These calculated values have been blurred a little, so none is exact

Within approximate r2SCAN, Mo in interstitial configuration, q = +2 in θ-Al2O3 (unpaired electrons: 2) is found to have a hopping barrier for long-range diffusion (along [0 1 0]) of 0.8 eV.

The +6 state of W atom at an interstitial site in HfO2 (space group Pca21) (polar orthorhombic) was studied in approximate r2SCAN, where its migration energy (along [0 0 1]) equals 2.46 eV.

Within approximate HSE06, vacancy-assisted Zn on B sites (with V_B) carrying total charge -4 in BN (space group F-43m) (zinc-blende) (remark: The guest and the vacancy have formal charges of one sign, so they may repel, and be kept together only by the definition) is found to have an activation energy for migration (in all three dimensions) of 2.71 eV.

Within approximate r2SCAN, Mg in interstitial configuration in charge state +2 in SnO (tetragonal) (remark: r2SCAN's barrier changed by +0.50 eV from the smaller supercell to the larger, so it may not be converged in the cell's size) is found to have an activation energy for migration (in all three dimensions) of 1.35 eV.

Within approximate r2SCAN, migration of interstitial Ti in ZnO (space group P63mc) (wurtzite, charge +4) (remark: In r2SCAN a form with the displaced host atom further from the guest, or the host further rearranged, lies up to 0.5 eV below the lowest compact form) is found to have a kinetic barrier to long-range diffusion (within the (0 0 1) plane) of 1.27 eV.

Ti on B moving with a neighbouring V_B in charge state -2 in zinc-blende BAs was studied in approximate r2SCAN (remark: In r2SCAN, at the lowest form, the triplet lies only +0.22 eV from the closed shell before it relaxes, and it has a path only in the smaller cell), where its migration energy (in all three dimensions) equals 3.27 eV.

Interstitial Fe atoms in the +2 charge state in SiO2 (α-quartz, unpaired electrons: 4) was studied in approximate HSE06, where its migration energy (along [0 0 1]) equals 0.2 eV.

The interstitial Pt atom [0] in SiC (4H) was studied in approximate r2SCAN, where its rate-limiting migration barrier (within the (0 0 1) plane) equals 0.51 eV.